amorphous Si61Mg21La18 oxynitride with 83% N | ML-r2SCAN+rVV10 (remark: a learned potential made the glass) | material density 3.85 g/cm³
Mg2VN3 [Cmc21], interstitial N | ML-HSE06 hybrid DFT (remark: further charges may be stable) | acceptor ionization energy (0/1-) 2.30 eV
plutonium zirconium oxide PuZrO4 [#65], (041) surface plane, from the bulk band edges | ML-r2SCAN meta-GGA | ionization potential 5.80 eV
film of Ba(110) on Mo-terminated Mo3Si(001) (A15 structure) | ML-r2SCAN+rVV10 (remark: this method failed a lab check) | ideal work of separation (W_sep) 1.99 J/m²
magnesium hafnium chromium oxide Mg2HfCrO6 [#1] | ML-r2SCAN+U and HSE06 | static ε_r 20.5
intermetallic CuGa2 [#63], neutral vacancy on the Ga sublattice (V_Ga), μ_Ga at the Ga-rich limit | ML-r2SCAN meta-GGA | formation enthalpy 0.33 eV
intermetallic LaSrCu [#6] | ML-r2SCAN+rVV10 | modulus of rigidity 10.6 GPa
I4/mmm Pt2Si(100) on Pnma PtSi(011) | ML-r2SCAN+rVV10 (remark: this method failed a lab check) | separation work 2.72 J/m²
Y2PtB [Amm2] | ML-r2SCAN meta-GGA | modulus of rigidity 33.2 GPa
sodium thulium sulfide NaTmS2 [#166], Mg-for-Tm substitution (Mg_Tm) | ML-r2SCAN with HSE06 band edges (remark: further charges may be stable; 4f levels left out) | acceptor ionization energy (0/1-) 0.45 eV
K6AsVSe8 [#115] | ML-r2SCAN+rVV10 | electron effective mass 1.59 m0
La0.5Bi0.5Ga0.5Y0.5O3/SrSnO3 on Ba0.5Ca0.5SnO3(001) | an ML model of a dielectric-dependent hybrid+SOC (remark: this method failed a lab check) | conduction band discontinuity ΔE_c (positive if higher in SrSnO3) -1.15 eV